Properties predicted by machine learning for materials that may not exist.

We ran ML-r²SCAN+rVV10 on amorphous Si$_{0.63}$Sn$_{0.37}$ (remark: a learned potential made the glass) and found that its density (d) is 4.65 g cm⁻³. When the Re$_{3}$Zn/a-HfO$_{2}$ interface is calculated with ML-DFT-r2SCAN (remark: a learned potential made the glass), the unrelaxed work of adhesion is 1.62 J m-2. When V(110) on Sr-ended SrSnO3(010) (orthorhombic perovskite structure) is calculated with ML-r²SCAN+rVV10 with HSE06 band edges, the φ$_{Bn}$ is -0.22 eV. We ran ML-r²SCAN+D3 on amorphous S$_{0.41}$Se$_{0.32}$Ga$_{0.27}$ (remark: a learned potential made the glass) and found that its energy of formation per atom is -0.35 eV atom⁻¹. We ran ML-r²SCAN with HSE06 band edges on an O vacancy defect (Vac$_{O}$) in MgNi$_{2}$As$_{4}$Pd$_{2}$O$_{15}$ (space group P$\bar{1}$, no. 2) (at the allowed chemical potentials that minimize its formation energy) (remark: further charges may be stable) and found that its energy of defect formation with the Fermi level at the gap centre is 1.19 eV. When Zr$_{2}$Sb$_{4}$S$_{11}$F$_{6}$ (001) (space group P2$_{1}$/m, no. 11) is calculated with ML-r²SCAN+rVV10, the specific surface energy is 0.17 J m-2. We ran ML-r²SCAN+rVV10 on copper germanide (001) [Pmmn] grown on yttrium nitride (100) [Fm$\bar{3}$m] (remark: this method failed a lab check) and found that its work of separation is 1.42 J m-2. We ran ML-r²SCAN+rVV10 on Cs$_{3}$ScBr$_{6}$ (space group P2$_{1}$/c, no. 14) and found that its ΔE$_{f}$ is -2.06 eV atom⁻¹. We ran ML-r²SCAN+rVV10 on the silver(001)/magnesium fluoride (101) interface (remark: this method failed a lab check) and found that its work of separation is 0.46 J m-2. When MgNiBe$_{2}$ (space group I4/mmm, no. 139) is calculated with ML-DFT-r2SCAN, the ΔE$_{f}$ is -0.06 eV atom⁻¹. We ran ML-DFT-r2SCAN on a dilute Fe solute in Rh (space group Fm-3m) and found that its dissolution energy from the elemental solute is -0.39 eV. We ran ML-r²SCAN+rVV10 on the (111) surface of CuSi8As8S7 (space group P1) and found that its specific surface energy is 0.41 J m-2. When bismuth oxybromide monolayer on a zirconium silicon telluride electrode is calculated with ML-r²SCAN+rVV10 with HSE06 band edges (remark: this method failed a lab check), the φ$_{Bn}$ is 0.04 eV. When indium niobate (010) [P2/c] grown on platinum silicide (011) [Pnma] is calculated with ML-r²SCAN+rVV10 (remark: this method failed a lab check), the work of separation is 1.67 J m-2. When BiMn2PaO8 (space group I-4m2) is calculated with ML-DFT-r2SCAN (remark: without LO-TO splitting), the highest optical phonon frequency at Γ is 761 cm^-1. When amorphous Te$_{0.63}$S$_{0.3}$Sb$_{0.07}$ is calculated with ML-r²SCAN+rVV10 (remark: a learned potential made the glass), the E-modulus is 18.4 GPa. We ran ML-DFT-r2SCAN on Ra3Zr2Ti2Zn2O13 (space group I4/mmm) and found that its ε$_{∞}$ (r2SCAN) is 5.09. When the thallium(0001)/Zr-ended calcium zirconate (010) interface is calculated with ML-r²SCAN+rVV10 with HSE06 band edges, the φ$_{Bn}$ is 1.99 eV. When a F-for-Te substitution (F$_{Te}$) in ordered CdTe$_{0.75}$Se$_{0.25}$ (space group R3m, no. 160) is calculated with ML-DFT-HSE06 (remark: further charges may be stable), the (+1/0) defect level above the top of the valence band is 1.22 eV. We ran ML-r²SCAN, quasi-harmonic to first order on HfTiAuN (space group Cmcm, no. 63) and found that its direction-averaged linear expansion coefficient α$_{L}$(300 K) computed with the r2SCAN functional is 8.3 ×10⁻⁶ K⁻¹. We ran ML-DFT-r2SCAN on an amorphous SiO$_{2}$/HfO$_{2}$ gate stack with 50% Ga–50% Tl oxide dipole layer (remark: a learned potential made the glass; this method failed a lab check; the HfO2 is largely crystalline) and found that its threshold voltage shift is -0.747 V. When amorphous Si53B37Se10 oxide is calculated with ML-r²SCAN+rVV10 (remark: a learned potential made the glass), the E-modulus is 42.7 GPa. When orthorhombic Gd$_{2}$TiO$_{5}$ is calculated with ML-DFT-r2SCAN, the average linear thermal expansivity at room temperature is 6.9 ×10⁻⁶ K⁻¹. When In0.375Al0.625P/AlAs0.4375P0.375Sb0.1875 on GaAs(001) is calculated with ML-HSE06 + SOC (remark: this method failed a lab check), the barrier height for electrons going from the first layer to the second layer is -0.03 eV. When Cu2CrSiTeSe3 (space group Cm) is calculated with ML-DFT-r2SCAN, the estimated band gap is 0.00 eV. When an amorphous SiO$_{2}$/HfO$_{2}$ gate stack with 75% Ga–25% Pa oxide dipole layer is calculated with ML-DFT-r2SCAN (remark: a learned potential made the glass; this method failed a lab check; the HfO2 is largely crystalline), the threshold voltage shift is 0.076 V. When Co migration by the vacancy mechanism in Co (space group Im-3m) (path: the easiest) is calculated with ML-r²SCAN on a learned potential's paths, the migration barrier is 1.01 eV. When NaRhP2O7 (space group P21/c) is calculated with ML-DFT-HSE06, the estimated band gap is 3.75 eV. When a Ti-for-Zn substitution (Ti$_{Zn}$) in Dy$_{2}$ZnS$_{4}$ (space group Pnma, no. 62) is calculated with ML-r²SCAN with HSE06 band edges (remark: further charges may be stable; 4f levels left out), the (+1/0) defect level above the top of the valence band is 2.26 eV. We ran ML-r²SCAN with HSE06's shift on amorphous Nb$_{0.48}$Ta$_{0.44}$Hf$_{0.08}$O$_{2.46}$ (remark: a learned potential made the glass; this method failed a lab check) and found that its estimated Tauc band gap is 4.30 eV. When amorphous SiB (atomic ratio Si:B = 70:30, 2.258 g/cc) is calculated with ML-r²SCAN+rVV10 (remark: a learned potential made the glass), the E-modulus is 127 GPa. When the Al$_{0.875}$Ga$_{0.125}$P$_{0.6875}$Sb$_{0.3125}$/GaAs$_{0.9375}$Sb$_{0.0625}$ interface on GaAs(001) is calculated with ML-HSE06 + SOC (remark: this method failed a lab check), the barrier height for holes going from the first layer to the second layer is -0.26 eV.